Properties predicted by machine learning for possibly hypothetical materials:

Formula & Space group & Theory & Result \\
\hline
GaSCl & #158 & ML-r²SCAN and r²SCAN+rVV10 & high-frequency relative permittivity 4.08 \\
Y$_{11}$AuF$_{36}$ & #1 & ML-r2SCAN meta-GGA & optical dielectric constant calculated with r2SCAN 2.58 \\
TlPb$_8$O$_4$Br$_9$ & #85 & ML-r2SCAN meta-GGA & high-frequency relative permittivity 5.05 \\
Ca4As2Se & Fd-3m & ML-HSE06 hybrid DFT & high-frequency relative permittivity 4.93 \\
LiBa$_2$ReN$_4$ & #11 & ML-r2SCAN meta-GGA & optical dielectric constant calculated with r2SCAN 5.03 \\
Ba2Ca(AsO4)2 & R-3m & ML-HSE06 hybrid DFT & high-frequency relative permittivity 3.16 \\
Sc$_6$MnCo$_2$NiW$_3$O$_{24}$ & #166 & ML-HSE06 hybrid DFT & high-frequency relative permittivity 5.22 \\
Rb3Ag3Sb2 & P-1 & ML-r²SCAN and r²SCAN+rVV10 & high-frequency relative permittivity 7.27 \\
Ca$_4$Nb$_2$O$_9$ & #2 & ML-r²SCANh & high-frequency relative permittivity 4.00 \\
RbFeSiO$_4$ & #33 & ML-HSE06 hybrid DFT & high-frequency relative permittivity 2.73 \\
TeS & #154 & ML-r2SCAN meta-GGA & optical dielectric constant calculated with r2SCAN 10.9 \\
CoAsP & #4 & ML-r²SCAN and r²SCAN+rVV10 & high-frequency relative permittivity 23.9 \\